Surrogate-model predictions

w-AlN, B_Al-Na_i complex | surrogate HSE06 (remark: shallow levels aren't counted) | E(+2/+1) − E_VBM: 0.12 eV
sapphire (Al2O3), nearest-neighbour configuration of Be substituting for Al and one Ti atom in place of a host Al atom | ML-estimated HSE06 (remark: shallow levels aren't counted) | E(0/-1) − E_VBM: 4.63 eV
monoclinic HfO2 (P21/c), nearest-neighbor pair of Sn at a Hf site and Lu replacing a Hf atom | surrogate HSE06 (remark: shallow levels aren't counted) | 0/-1 thermodynamic level (from VBM): 0.58 eV
bulk 2H-MoS2, Zn on Mo's site next to interstitial O | estimated HSE06 (remark: shallow levels aren't counted) | thermodynamic -1/-2 level above the valence band: 0.78 eV
4H-SiC (P63mc), single Na atom replacing Si as a nearest neighbour of substitutional Sb on the C site | surrogate HSE06 (remark: shallow levels aren't counted) | position of the -1/-2 level above the VBM: 1.97 eV
diamond cubic Si (Fd-3m), As on the Si sublattice and Cl at a site normally held by Si on neighbouring sites | estimated HSE06 (remark: shallow levels aren't counted) | ε(+2/+1) − E_V: 0.49 eV
InGaZnO4 (P2/m), Zr on the In sublattice directly beside substitutional Si on the O site, an ordered alloy | surrogate HSE06 (remark: shallow levels aren't counted) | transition level above valence band (+7/+5): 0.84 eV
rock-salt MgO, one Ni atom in an interstitial position in the first coordination shell of an extra C atom between lattice sites | surrogate HSE06 (remark: shallow levels aren't counted) | -1/-2 thermodynamic level (from VBM): 5.34 eV